These calculated values have been blurred a little, so none is exact

Within approximate HSE06 hybrid DFT, C on Al's site next to Si on Al's site in alpha-Al2O3 [R-3c] (remark: C_Al–Si_Al(-2) has rearranged away from the named sites; the host may rearrange around C_Al–Si_Al(-2)) is found to have a charge-state transition level (-/2-) referenced to the VBM of 5.23 eV.
The Si_Hf-O_i complex in monoclinic hafnia was studied in approximate HSE06 hybrid DFT, where its binding energy (positive if bound) for Fermi energy at mid-gap equals 1 eV.
Pt on Si's site next to interstitial O in diamond cubic Si [Fd-3m] was studied in approximate HSE06 hybrid DFT, where its charge-state transition level (+/0) referenced to the VBM equals 0.55 eV.
Cl on O's site next to Mg on Zr's site in monoclinic ZrO2 [P21/c] was studied in approximate HSE06 hybrid DFT, where its binding energy (positive if bound) for (Cl_O-Mg_Zr)^2- from Cl_O^0 + Mg_Zr^2- equals 1.58 eV.